Surrogate-model predictions

* tetragonal Mo5Si3(110) grown on pyrite-type CuS2(110): surrogate r2SCAN+rVV10 W_sep 3.44 J/m2
* C15 HfMo2(110) grown on tetragonal Ti5Te4(100): surrogate r2SCAN+rVV10 W_sep 2.15 J/m2
* orthorhombic Cu3Sn(001) grown on orthorhombic PtSi(011): surrogate r2SCAN+rVV10 W_sep 1.89 J/m2
* trigonal PtSe2(0001) grown on hexagonal SrPd5(10-10): surrogate r2SCAN+rVV10 W_sep 1.41 J/m2
* cubic LaRh2(100) grown on hexagonal ZnO(11-20): surrogate r2SCAN+rVV10 (remark: this method failed a lab check: work of separation) W_sep 2.14 J/m2
* fcc Ni(110) grown on orthorhombic NiSi(001): surrogate r2SCAN+rVV10 W_sep 4.51 J/m2
* I41/amd TbPO4(110) on Pnma SnS(100): surrogate r2SCAN+rVV10 W_sep 0.34 J/m2
* NiAs-type RhTe(10-11) grown on hexagonal TiSe(10-10): surrogate r2SCAN+rVV10 W_sep 1.35 J/m2
* monoclinic HfZrO4(001) [ferroelectric hafnia (100)] grown on SiO2(110) [I-42d]: surrogate r2SCAN+rVV10 W_sep 3.24 J/m2
* tetragonal PtS(112) grown on β-TeO3(01-12): surrogate r2SCAN+rVV10 W_sep 1.87 J/m2
* rhombohedral Zr3O(10-11) grown on tetragonal Ba2OTe(001): surrogate r2SCAN+rVV10 (remark: this method failed a lab check: work of separation) W_sep 1 J/m2
* L12 ThRh3(110) grown on cubic ZnAl2O4(110): surrogate r2SCAN+rVV10 (remark: this method failed a lab check: work of separation) W_sep 2.03 J/m2
* Cr(110)–CeO2(111) interface: surrogate r2SCAN+rVV10 (remark: this method failed a lab check: a work of adhesion's change between two substrates) W_sep 2.81 J/m2
* orthorhombic V2B3(010) grown on rhombohedral Ge4As2Te7(0001): surrogate r2SCAN+rVV10 (remark: this method failed a lab check: work of separation) W_sep 2.35 J/m2
* Pm-3n Mo3Ga(111) on P41212 Ti5Si4(100): surrogate r2SCAN+rVV10 W_sep 4.89 J/m2
* CsCl-type TmTl(111) grown on trigonal Ni2In3(0001): surrogate r2SCAN+rVV10 W_sep 2.21 J/m2
* K(110)–Pb-terminated PbTiO3(100) interface: surrogate r2SCAN+rVV10 (remark: this method failed a lab check: a work of adhesion's change between two substrates) W_sep 0.53 J/m2
* cubic TiRu(100) grown on tetragonal W2B(001): surrogate r2SCAN+rVV10 W_sep 5.38 J/m2
* L12 VIr3(111) grown on orthorhombic Mo2C(010): surrogate r2SCAN+rVV10 W_sep 5.23 J/m2
* trigonal Sc2C(0001) grown on rhombohedral Ca2AsI(0001): surrogate r2SCAN+rVV10 (remark: this method failed a lab check: work of separation) W_sep 0.71 J/m2
* hexagonal Pm(0001) grown on orthorhombic AlInN2(010) [wurtzite (10-10)]: surrogate r2SCAN+rVV10 (remark: this method failed a lab check: work of separation) W_sep 2.89 J/m2
* D0a TaNi3(010) grown on δ-NbN(100): surrogate r2SCAN+rVV10 W_sep 4.32 J/m2
* I41/a CaWO4(001) on Fm-3m MnS(100): surrogate r2SCAN+rVV10 W_sep 0.89 J/m2
* C15 HfMo2(111) grown on orthorhombic AuSn4(010): surrogate r2SCAN+rVV10 W_sep 3.53 J/m2
* cubic ScPdSb(110) grown on orthorhombic GeF2(011): surrogate r2SCAN+rVV10 W_sep 1.09 J/m2
* Pm-3m TbMg(100) on Pbcm CaNb2O4(010): surrogate r2SCAN+rVV10 (remark: this method failed a lab check: work of separation) W_sep 1.58 J/m2
* InSe(0001) [P-6m2] grown on cubic Li3Sb(111): surrogate r2SCAN+rVV10 W_sep 0.45 J/m2
* L10 MnPt(001) grown on tetragonal MoO2(100): surrogate r2SCAN+rVV10 W_sep 2.34 J/m2
* Pnma SrCaGe(101) on P42/mmc PtS(110): surrogate r2SCAN+rVV10 W_sep 2.59 J/m2
* Pm-3m KZnF3(110) on P4mm PbTiO3(100): surrogate r2SCAN+rVV10 W_sep 1.16 J/m2
* cubic YH2(110) grown on rhombohedral Sb2TeSe2(0001): surrogate r2SCAN+rVV10 (remark: this method failed a lab check: work of separation) W_sep 1 J/m2
* Cu3Au(111) on GeO2(0001) (quartz structure): surrogate r2SCAN+rVV10 (remark: this method failed a lab check: a work of adhesion's change between two substrates) W_sep 0.64 J/m2